Estimated by a model fitted to DFT

{"compound": "film of ScB12(110) [Fm-3m] on ZrO2(100) [P4_2/nmc]", "method": "surrogate r2SCAN+rVV10", "remark": "this method failed a lab check: work of separation", "interfacial work of separation [J/m²]": 2.77}
{"compound": "film of MoO2(100) [P2_1/c] on NbSb2(20-1) [C2/m]", "method": "surrogate r2SCAN+rVV10", "interfacial work of separation [J/m²]": 0.93}
{"compound": "film of AlGaN2(010) [Pmc2_1] [wurtzite (10-10)] on TeO3(10-11) [R-3c]", "method": "surrogate r2SCAN+rVV10", "interfacial work of separation [J/m²]": 2.39}
{"compound": "CuPd(110) on HfSi2(101)", "method": "surrogate r2SCAN+rVV10", "remark": "this method has passed no lab check, and failed one on pairs that react", "interfacial work of separation [J/m²]": 3.45}
{"compound": "Al3Sc(111) on NiSi(111)", "method": "surrogate r2SCAN+rVV10", "remark": "this method has passed no lab check, and failed one on pairs that react", "interfacial work of separation [J/m²]": 2.85}
{"compound": "Hf(0001) on Al-ended AlB2(0001)", "method": "surrogate r2SCAN+rVV10", "remark": "this method has passed no lab check, and failed one on pairs that react", "interfacial work of separation [J/m²]": 3.78}
{"compound": "film of Bi2Ru2O7(100) [Fd-3m] on Ir(100) [Fm-3m]", "method": "surrogate r2SCAN+rVV10", "interfacial work of separation [J/m²]": 2.39}
{"compound": "film of AlTi4N3(0001) [P6_3/mmc] on SrNb2O6(010) [P2_1/c]", "method": "surrogate r2SCAN+rVV10", "remark": "this method failed a lab check: work of separation", "interfacial work of separation [J/m²]": 2.69}
{"compound": "film of TaGe2(10-11) [P6_222] on PdCu3(100) [Pm-3m]", "method": "surrogate r2SCAN+rVV10", "interfacial work of separation [J/m²]": 3.11}
{"compound": "Fm-3m ZrO2(111) on R-3m KDyS2(10-14)", "method": "surrogate r2SCAN+rVV10", "interfacial work of separation [J/m²]": 0.63}
{"compound": "P4/nmm InBi(102) on Pnma ScAlO3(100)", "method": "surrogate r2SCAN+rVV10", "remark": "this method failed a lab check: work of separation", "interfacial work of separation [J/m²]": 0.54}
{"compound": "film of NbAu2(11-20) [P6/mmm] on Au(110) [Fm-3m]", "method": "surrogate r2SCAN+rVV10", "interfacial work of separation [J/m²]": 2.85}
{"compound": "film of YGa2(10-11) [P6/mmm] on Ti2GaN(0001) [P6_3/mmc]", "method": "surrogate r2SCAN+rVV10", "interfacial work of separation [J/m²]": 3.33}
{"compound": "film of Pt2Si(100) [I4/mmm] on ZnRh2O4(100) [Fd-3m]", "method": "surrogate r2SCAN+rVV10", "remark": "this method failed a lab check: work of separation", "interfacial work of separation [J/m²]": 2.15}
{"compound": "film of W5Si3(110) [I4/mcm] on LiPd(0001) [P-6m2]", "method": "surrogate r2SCAN+rVV10", "interfacial work of separation [J/m²]": 3.71}
{"compound": "film of YOF(0001) [R-3m] on SnTe(100) [Fm-3m]", "method": "surrogate r2SCAN+rVV10", "interfacial work of separation [J/m²]": 0.27}
{"compound": "P-3m1 SiTe2(0001) on P-3m1 Co2AlSi2(01-11)", "method": "surrogate r2SCAN+rVV10", "interfacial work of separation [J/m²]": 1.1}
{"compound": "film of Cu3Al(100) [Pmmn] on Ag3Sn(100) [Pmmn]", "method": "surrogate r2SCAN+rVV10", "interfacial work of separation [J/m²]": 2.16}
{"compound": "Mg(0001) on Ta3N5(110) (pseudobrookite structure)", "method": "surrogate r2SCAN+rVV10", "remark": "this method failed its lab check", "interfacial work of separation [J/m²]": 1.14}
{"compound": "Pnma IrSi(010) on P63mc InN(11-20)", "method": "surrogate r2SCAN+rVV10", "remark": "this method failed a lab check: work of separation", "interfacial work of separation [J/m²]": 3.74}
{"compound": "film of Cu3Al(100) [Pmmn] on NbIr(100) [P4/mmm]", "method": "surrogate r2SCAN+rVV10", "interfacial work of separation [J/m²]": 4.18}
{"compound": "film of TmTl(100) [Pm-3m] on ZnGa2O4(100) [Fd-3m]", "method": "surrogate r2SCAN+rVV10", "remark": "this method failed a lab check: work of separation", "interfacial work of separation [J/m²]": 4.37}
{"compound": "film of Au(111) [Fm-3m] on Ti5Si3(10-10) [P6_3/mcm]", "method": "surrogate r2SCAN+rVV10", "interfacial work of separation [J/m²]": 3.72}
{"compound": "film of Mo3B2(110) [P4/mbm] on SnS(100) [Pnma]", "method": "surrogate r2SCAN+rVV10", "remark": "this method failed a lab check: work of separation", "interfacial work of separation [J/m²]": 2.37}
{"compound": "film of PdGa(100) [P2_13] on Zr2InN(10-10) [P6_3/mmc]", "method": "surrogate r2SCAN+rVV10", "interfacial work of separation [J/m²]": 1.82}
{"compound": "film of Mg2V2O7(010) [P-1] on SrMg2N2(10-11) [P-3m1]", "method": "surrogate r2SCAN+rVV10", "interfacial work of separation [J/m²]": 0.87}
{"compound": "Sr(111) on BaF2(111)", "method": "surrogate r2SCAN+rVV10", "remark": "this method failed a lab check: a work of adhesion's change between two substrates", "interfacial work of separation [J/m²]": 0.53}
{"compound": "P6/mmm NbB2(10-11) on Pmn21 Te2SO7(110)", "method": "surrogate r2SCAN+rVV10", "remark": "this method failed a lab check: work of separation", "interfacial work of separation [J/m²]": 1.35}
{"compound": "film of BAs(110) [F-43m] on BaTiO3(110) [P4mm]", "method": "surrogate r2SCAN+rVV10", "interfacial work of separation [J/m²]": 1.55}
{"compound": "Pm-3m TiRu(110) on Pm-3m Ni3Si(110)", "method": "surrogate r2SCAN+rVV10", "interfacial work of separation [J/m²]": 5.05}
{"compound": "film of Co(111) [Fm-3m] on MgBr2(0001) [P-3m1]", "method": "surrogate r2SCAN+rVV10", "remark": "this method failed a lab check: work of separation", "interfacial work of separation [J/m²]": 0.29}
{"compound": "I-43d Y2C3(100) on I41/amd Sn(110)", "method": "surrogate r2SCAN+rVV10", "interfacial work of separation [J/m²]": 1.8}